Surrogate-model predictions

| formula | theory | remark | result |
|---|---|---|---|
| Sr(001) bonded to N-terminated Ta2N(0001) | ML-predicted r2SCAN+rVV10 | this method has passed no lab check, and failed one on pairs that react | reversible work per unit area to separate the interface into two free surfaces 1.8 J m-2 |
| Fm-3m LaSe(100) on Cmcm CaTi2O4(001) | ML-predicted r2SCAN+rVV10 | - | work per unit area to separate the interface into two free surfaces 1.1 J m-2 |
| tetragonal Ni3P(110) grown on cubic BaS(100) | ML-predicted r2SCAN+rVV10 | this method failed a lab check: work of separation | work per unit area to separate the interface into two free surfaces 0.9 J m-2 |
| hexagonal AlN(10-10) grown on rhombohedral Ga3PO7(11-20) | ML-predicted r2SCAN+rVV10 | - | work per unit area to separate the interface into two free surfaces 2.9 J m-2 |
| tetragonal PbTiO3(210) grown on cubic Li2S(110) | ML-predicted r2SCAN+rVV10 | - | work per unit area to separate the interface into two free surfaces 0.9 J m-2 |
| Fm-3m Co(111) on I4/mcm RbN3(001) | ML-predicted r2SCAN+rVV10 | this method failed a lab check: work of separation | work per unit area to separate the interface into two free surfaces 1 J m-2 |
| tetragonal Pd4Se(100) grown on orthorhombic NaAlF4(010) | ML-predicted r2SCAN+rVV10 | this method failed a lab check: work of separation | work per unit area to separate the interface into two free surfaces 0.5 J m-2 |
| Li(110) bonded to tetragonal zirconia-type ZrO2(001) | ML-predicted r2SCAN+rVV10 | this method failed a lab check: a work of adhesion's change between two substrates | reversible work per unit area to separate the interface into two free surfaces 1.4 J m-2 |
| P63/mmc Hf2S(0001) on P4mm BaTiO3(100) | ML-predicted r2SCAN+rVV10 | this method failed a lab check: work of separation | work per unit area to separate the interface into two free surfaces 3.3 J m-2 |
| cubic LuRh2(100) grown on orthorhombic MgTi2O5(110) | ML-predicted r2SCAN+rVV10 | this method failed a lab check: work of separation | work per unit area to separate the interface into two free surfaces 2.2 J m-2 |
| orthorhombic CuTe(001) grown on tetragonal YPO4(110) | ML-predicted r2SCAN+rVV10 | this method failed a lab check: work of separation | work per unit area to separate the interface into two free surfaces 0.2 J m-2 |
| tetragonal WB(001) grown on rhombohedral Sb2Te3(0001) | ML-predicted r2SCAN+rVV10 | this method failed a lab check: work of separation | work per unit area to separate the interface into two free surfaces 0.9 J m-2 |
| orthorhombic Nb2B3(111) grown on fcc Cu(111) | ML-predicted r2SCAN+rVV10 | - | work per unit area to separate the interface into two free surfaces 3.1 J m-2 |
| hexagonal NbSi2(10-10) grown on hexagonal Ru7B3(11-20) | ML-predicted r2SCAN+rVV10 | - | work per unit area to separate the interface into two free surfaces 4.9 J m-2 |
| hexagonal Co(0001) grown on cubic Ba3SnO(100) | ML-predicted r2SCAN+rVV10 | - | work per unit area to separate the interface into two free surfaces 1.9 J m-2 |
| Fd-3m LaNi2(111) on P63/mmc Sr(0001) | ML-predicted r2SCAN+rVV10 | - | work per unit area to separate the interface into two free surfaces 1.2 J m-2 |
| orthorhombic Nb3B4(001) grown on tetragonal AgYTe2(100) | ML-predicted r2SCAN+rVV10 | this method failed a lab check: work of separation | work per unit area to separate the interface into two free surfaces 1.9 J m-2 |
| tetragonal Co2B(101) grown on cubic MgAu(111) | ML-predicted r2SCAN+rVV10 | - | work per unit area to separate the interface into two free surfaces 2.7 J m-2 |
| rhombohedral Sb(0001) grown on tetragonal SnO2(101) | ML-predicted r2SCAN+rVV10 | this method failed a lab check: work of separation | work per unit area to separate the interface into two free surfaces 0.7 J m-2 |
| tetragonal MnGa(001) grown on PbFCl-type LaSF(001) | ML-predicted r2SCAN+rVV10 | this method failed a lab check: work of separation | work per unit area to separate the interface into two free surfaces 1.9 J m-2 |
| L12 NbIr3(100) grown on cubic ZrO2(110) | ML-predicted r2SCAN+rVV10 | this method failed a lab check: work of separation | work per unit area to separate the interface into two free surfaces 2.4 J m-2 |
| bcc Nb(110) grown on rhombohedral RbLuSe2(10-14) | ML-predicted r2SCAN+rVV10 | this method failed a lab check: work of separation | work per unit area to separate the interface into two free surfaces 1.1 J m-2 |
| antifluorite Rh2P(110) grown on hexagonal Co(0001) | ML-predicted r2SCAN+rVV10 | - | work per unit area to separate the interface into two free surfaces 3.4 J m-2 |
| Pt(111) bonded to BaF2(111) | ML-predicted r2SCAN+rVV10 | this method failed a lab check: a work of adhesion's change between two substrates | reversible work per unit area to separate the interface into two free surfaces 0.6 J m-2 |